Estimated by a model fitted to DFT

Crystal  System  Theory  Remark  Ε(-3/-4) − E_V [eV]
monoclinic HfO2  Mn_Hf-C_i complex  ML-predicted HSE06  shallow levels aren't counted  4.54